Surrogate-model predictions

Crystal  Space group  System  Method  Remark  Result
bixbyite In2O3  -  vacancy-assisted diffusion of substitutional W on In sites, 3- charge state  estimated r²SCAN  -  migration barrier 2.86 eV
β-Si3N4  -  complex formed by a Te atom occupying a N lattice site and a C atom occupying a Si lattice site  surrogate HSE  -  pairing energy (C_Si^- + Te_N^+ → (C_Si–Te_N)^0, positive means attraction) 3.09 eV
bixbyite Y2O3  -  complex formed by a Sr atom occupying an Y lattice site and a Nb atom occupying an Y lattice site  ML-HSE  -  pairing energy (Nb_Y^0 + Sr_Y^- → (Nb_Y–Sr_Y)^-, positive means attraction) 0.16 eV
ZnGaInO4  P2/m  complex formed by a Mg atom occupying a Ga lattice site and a B atom occupying a Ga lattice site, compositionally ordered alloy  ML-predicted HSE  shallow levels aren't counted  (0/−) defect level above the top of the valence band 0.76 eV
ZnTe  F-43m  Al on Zn's site next to F on Te's site  ML-HSE  -  pairing energy (Al_Zn^+ + F_Te^- → (Al_Zn–F_Te)^0, positive means attraction) 0.82 eV
4H-SiC  -  complex formed by a Si monovacancy and an In atom occupying a Si lattice site  estimated HSE  shallow levels aren't counted  (3−/4−) defect level above the top of the valence band 3.03 eV
sinoite (Si2N2O)  -  complex formed by interstitial Co and a Be atom occupying a Si lattice site  surrogate HSE  -  pairing energy (EF = Ev + Eg/2, positive means attraction) 2.44 eV
monoclinic ZrO2  -  complex formed by interstitial vanadium and a S atom occupying an O lattice site  estimated HSE  shallow levels aren't counted  (0/−) defect level above the top of the valence band 4.67 eV
wurtzite ZnO  P63mc  As on O's site next to Mg on Zn's site  estimated HSE  -  pairing energy (p-type limit, EF = Ev, positive means attraction) 0.23 eV
zinc-blende InP  F-43m  Cu on In's site next to Sn on In's site  ML-HSE  -  pairing energy (n-type limit, EF = Ec, positive means attraction) 0.57 eV
alpha-quartz GeO2  P3121  C on O's site next to N on O's site  ML-estimated HSE  shallow levels aren't counted  (3+/2+) defect level below the bottom of the conduction band 4.61 eV
2H-WS2  P63/mmc  Te on S's site next to interstitial vanadium (V, which isn't a vacancy)  surrogate HSE  -  pairing energy (n-type limit, EF = Ec, positive means attraction) 0.06 eV